Q: What does ML-r2SCAN+rVV10 give for glassy Nb21.4Ti9La4.2O40.6N24.9 (remark: a learned potential made the glass)?
A: The ΔEf is -2.4 eV/atom.

Q: What does ML-r2SCAN+rVV10 give for glassy Hf-Y-Si-O (cation ratio Hf:Y:Si = 57:30:13) (remark: a learned potential made the glass)?
A: The ΔEf is -3.7 eV/atom.

Q: What does ML-r²SCAN give for melt-quenched amorphous iron-cobalt-zinc-nickel (40 at.% Fe, 40 at.% Co, 11 at.% Zn and 9 at.% Ni) (remark: a learned potential made the glass)?
A: The ΔEf is 0.1 eV/atom.

Q: What does ML-r2SCAN+rVV10 give for amorphous Sb24As27Se49 (remark: a learned potential made the glass)?
A: The ΔEf is -0.1 eV/atom.

Task: estimate the ML-r²SCAN result for melt-quenched amorphous barium-zirconium-tantalum (86 at.% Ba, 7 at.% Zr and 7 at.% Ta) (remark: a learned potential made the glass).
Answer: ΔEf 0.0 eV/atom

Q: What does ML-r2SCAN+rVV10 give for glassy Al-Y-Ta-O (cation ratio Al:Y:Ta = 75:19:6) (remark: a learned potential made the glass)?
A: The ΔEf is -3.3 eV/atom.

Task: estimate the ML-r²SCAN result for melt-quenched amorphous tantalum-copper (73 at.% Ta and 27 at.% Cu) (remark: a learned potential made the glass).
Answer: ΔEf 0.2 eV/atom

Q: What does ML-r2SCAN+rVV10 give for glassy gallium-germanium-tellurium (16 at.% Ga, 6 at.% Ge and 78 at.% Te) (remark: a learned potential made the glass)?
A: The ΔEf is -0.1 eV/atom.

Q: What does ML-r2SCAN+rVV10 give for amorphous Al60Si40 oxynitride with 35% N (remark: a learned potential made the glass)?
A: The ΔEf is -2.4 eV/atom.

Q: What does ML-r2SCAN+rVV10 give for glassy SiC2.125N1.042 (2.801 g/cc) (remark: a learned potential made the glass)?
A: The ΔEf is -0.1 eV/atom.

Q: What does ML-r2SCAN+rVV10 give for glassy antimony-selenium (14 at.% Sb and 86 at.% Se) (remark: a learned potential made the glass)?
A: The ΔEf is 0.0 eV/atom.

Q: What does ML-r2SCAN+rVV10 give for glassy As2Te3Se5 (remark: a learned potential made the glass)?
A: The ΔEf is 0.1 eV/atom.

Q: What does ML-r2SCAN+rVV10 give for glassy indium(III) oxide (remark: a learned potential made the glass)?
A: The ΔEf is -1.8 eV/atom.

Task: estimate the ML-r2SCAN+rVV10 result for glassy gallium-indium-arsenic-selenium (11 at.% Ga, 8 at.% In, 29 at.% As and 52 at.% Se) (remark: a learned potential made the glass).
Answer: ΔEf -0.3 eV/atom

Task: estimate the ML-r2SCAN+rVV10 result for amorphous Hf78Ta17La5 oxide (remark: a learned potential made the glass).
Answer: ΔEf -3.6 eV/atom

Q: What does ML-r²SCAN give for melt-quenched amorphous zirconium-magnesium-zinc (70 at.% Zr, 18 at.% Mg and 12 at.% Zn) (remark: a learned potential made the glass)?
A: The ΔEf is 0.1 eV/atom.

Task: estimate the ML-r²SCAN result for melt-quenched amorphous tantalum-zirconium-aluminum-boron (52 at.% Ta, 23 at.% Zr, 14 at.% Al and 11 at.% B) (remark: a learned potential made the glass).
Answer: ΔEf -0.1 eV/atom

Q: What does ML-r2SCAN+rVV10 give for amorphous Si79Ba11Mg10 oxynitride with 8% N (remark: a learned potential made the glass)?
A: The ΔEf is -2.8 eV/atom.

Task: estimate the ML-r2SCAN+rVV10 result for glassy Mg-La-Zr-O (cation ratio Mg:La:Zr = 39:39:22) (remark: a learned potential made the glass).
Answer: ΔEf -3.4 eV/atom

Task: estimate the ML-r2SCAN+rVV10 result for glassy Nb/La-doped TiO2 (15 cation % Nb and 6 cation % La) (remark: a learned potential made the glass).
Answer: ΔEf -3.3 eV/atom

Task: estimate the ML-r2SCAN+rVV10 result for glassy Y-Hf-O (cation ratio Y:Hf = 66:34) (remark: a learned potential made the glass).
Answer: ΔEf -3.8 eV/atom

Task: estimate the ML-r2SCAN+rVV10 result for amorphous Ga94Si6 oxide (remark: a learned potential made the glass).
Answer: ΔEf -2.1 eV/atom

Task: estimate the ML-r2SCAN+rVV10 result for glassy Si16.5La12.9B10.9O41.8N17.9 (remark: a learned potential made the glass).
Answer: ΔEf -2.6 eV/atom

Q: What does ML-r2SCAN+rVV10 give for glassy silicon-phosphorus-selenium (19 at.% Si, 11 at.% P and 70 at.% Se) (remark: a learned potential made the glass)?
A: The ΔEf is -0.2 eV/atom.

Q: What does ML-r2SCAN+rVV10 give for glassy gallium-germanium-tellurium-selenium (15 at.% Ga, 37 at.% Ge, 20 at.% Te and 28 at.% Se) (remark: a learned potential made the glass)?
A: The ΔEf is -0.2 eV/atom.

Q: What does ML-r2SCAN+rVV10 give for amorphous Hf77Ti12Sr11 oxide (remark: a learned potential made the glass)?
A: The ΔEf is -3.7 eV/atom.

Task: estimate the ML-r²SCAN result for melt-quenched amorphous tungsten-iridium-titanium-zirconium (73 at.% W, 13 at.% Ir, 12 at.% Ti and 2 at.% Zr) (remark: a learned potential made the glass).
Answer: ΔEf 0.2 eV/atom

Q: What does ML-r2SCAN+rVV10 give for amorphous Si49Hf43Na8 oxide (remark: a learned potential made the glass)?
A: The ΔEf is -3.2 eV/atom.

Q: What does ML-r2SCAN+rVV10 give for glassy iron-silicon-hydrogen (17 at.% Fe, 64 at.% Si and 19 at.% H, 1.903 g/cc) (remark: a learned potential made the glass)?
A: The ΔEf is 0.1 eV/atom.

Q: What does ML-r2SCAN+rVV10 give for amorphous La49Mg31Zr20 oxide (remark: a learned potential made the glass)?
A: The ΔEf is -3.5 eV/atom.

Task: estimate the ML-r2SCAN+rVV10 result for glassy indium-germanium-tellurium (5 at.% In, 10 at.% Ge and 85 at.% Te) (remark: a learned potential made the glass).
Answer: ΔEf 0.1 eV/atom

Q: What does ML-r2SCAN+rVV10 give for glassy arsenic-antimony-selenium-sulfur (22 at.% As, 17 at.% Sb, 12 at.% Se and 49 at.% S) (remark: a learned potential made the glass)?
A: The ΔEf is -0.1 eV/atom.